Estimated by a model fitted to DFT

Task: estimate the ML-predicted HSE06 result for the complex formed by nickel on the hafnium site and interstitial oxygen (Ni_Hf–O_i) in monoclinic hafnium(IV) oxide.
Answer: binding energy for Ni_Hf⁰ + O_i⁰ -> (Ni_Hf–O_i)⁰ (energy cost of separating the pair) 1 eV